Estimated by a model fitted to DFT

## TaSb2(20-1) on top of LaCu2(0001)
ML-predicted r2SCAN+rVV10 results
work of separation: 2.09 J/m²